Crystal, Symmetry, Case, Theory, Remark, (+1/0) defect level above the top of the valence band [eV]
Lu4Al2O9, P2_1/c, V_Lu, ML-r2SCAN with HSE06 band edges, further charges may be stable, 1.12
Ba7B4S13, C2/c, Al_Ba, ML-r2SCAN+rVV10 with HSE06 band edges, further charges may be stable, 2.06
CaTe, Fm-3m, interstitial Te, ML-r2SCAN+rVV10 with HSE06 band edges, further charges may be stable, 0.24
Cu3PSe3S, Cm, S vacancy, ML-r2SCAN with HSE06 band edges, further charges may be stable, 0.09
Sr2Zn2O2SeS, P3m1, La_Sr, ML-DD-RSH-CAM, further charges may be stable, 3.98
BAs, F-43m, Mo_As, ML-r2SCAN with HSE06 band edges, further charges may be stable, 0.45
C10H8N2OS2, P-1, V_O, ML-r2SCAN with HSE06 band edges, further charges may be stable, 0.36
MgTe, F-43m, I_Te, ML-r2SCAN+rVV10 with HSE06 band edges, further charges may be stable, 3.26
ordered Sc0.5Al0.5N, Pmc2_1, O_N, ML-r2SCAN with HSE06 band edges, further charges may be stable, 3.55
SnGeO4, I41md, C on O's site, ML-r2SCAN with HSE06 band edges, further charges may be stable, 2.06
Li3BN2, P21/c, Ce on Li's site, ML-HSE06, further charges may be stable, 3.48
KCrInF5, Pnma, O_F, ML-HSE06, further charges may be stable, 0.64